Task: estimate the ML-r2SCAN result for the (111) surface of Mg4Ge7O18 (Cccm).
Answer: surface energy σ 1.27 J m-2